ML estimates (not simulated directly)

[ML-r²SCAN] Cl3 O12 Y1 (P63/m): static permittivity = 6.08